Estimates for ideal, clean interfaces

Formula, Functional, Remark, Work of separation [J/m²]
film of R32 Ni3Se2 (10-11) on P63/mmc InGaO3 (11-20), ML-predicted r2SCAN+rVV10, this method failed a lab check: work of separation, 0.94
film of P63/mmc Ti2GaC (0001) on Fm-3m YH2 (111), ML-predicted r2SCAN+rVV10, -, 2.33
film of Fm-3m Ir2P (100) on Fm-3m Ir (111), ML-predicted r2SCAN+rVV10, -, 5.15
film of Fm-3m LuS (100) on Fd-3m ZnGa2O4 (100), ML-predicted r2SCAN+rVV10, this method failed a lab check: work of separation, 2.78
P6222 NbSi2(10-10) on P63/mmc Hf(10-10), ML-predicted r2SCAN+rVV10, -, 4.99
film of Cmce Ga (100) on P-3m1 TiS2 (0001), ML-predicted r2SCAN+rVV10, this method failed a lab check: work of separation, 0.71
film of Fm-3m Pt (100) on R3m KBrO3 (11-20), ML-predicted r2SCAN+rVV10, this method failed a lab check: work of separation, 0.74
film of Fm-3m ThN (111) on P21/c Co2Al9 (101), ML-predicted r2SCAN+rVV10, -, 3.29
film of R-3 Mo3Te4 (10-11) on Ibam Ba2ZnSb2 (010), ML-predicted r2SCAN+rVV10, this method failed a lab check: work of separation, 0.87
Ce (001) on top of TaN-terminated TaN (10−11) (tungsten carbide structure), ML-predicted r2SCAN+rVV10, "this method has passed no lab check, and failed one on pairs that react", 3.44
film of Pm-3n V3Ge (110) on Fm-3m Co2MnSi (110), ML-predicted r2SCAN+rVV10, -, 4.77
P6/mmm YSi2(11-20) on Fm-3m HoAs(100), ML-predicted r2SCAN+rVV10, -, 1.04
film of Pbam Bi2Al4O9 (100) on Fd-3m MgAl2O4 (110), ML-predicted r2SCAN+rVV10, -, 1.17
CoAl (110) on top of TiO2 (001) (anatase structure), ML-predicted r2SCAN+rVV10, this method failed a lab check: a work of adhesion's change between two substrates, 1.4
film of Fm-3m Pt (100) on Cmcm SnSe (010), ML-predicted r2SCAN+rVV10, this method failed a lab check: work of separation, 2.07
CuAu (101) on top of C-terminated Ti3AlC (001) (antiperovskite structure), ML-predicted r2SCAN+rVV10, "this method has passed no lab check, and failed one on pairs that react", 2.61